Surrogate-model predictions

compound	theory	remark	work of separation [J/m²]
AcH2 (110) (Fm-3m)/CdSiAs2 (101) (I-42d) interface	estimated r²SCAN+rVV10	this method failed a lab check: work of separation	1.53
Pt2Ge3 (001) (Pnma)/Ca2Sn (001) (Pnma) interface	estimated r²SCAN+rVV10	this method failed a lab check: work of separation	1.73
Mo3Ge (100) (Pm-3n)/CuBSe2 (110) (I-42d) interface	estimated r²SCAN+rVV10	this method failed a lab check: work of separation	2.23
LaTe (100) (Fm-3m)/Nb5Si3 (100) (I4/mcm) interface	estimated r²SCAN+rVV10	-	2.04
Ti9Se2 (100) (Pbam)/TlF3 (101) (Pnma) interface	estimated r²SCAN+rVV10	this method failed a lab check: work of separation	7.46
CaSe (100) (Fm-3m)/KHoS2 (0001) (R-3m) interface	estimated r²SCAN+rVV10	-	0.21
rock salt-type KBr (001)/CuZn (110) interface	estimated r²SCAN+rVV10	this method failed a lab check: a work of adhesion's change between two substrates	0.36
HfC (100) (Fm-3m)/Pm (0001) (P6_3/mmc) interface	estimated r²SCAN+rVV10	-	2.37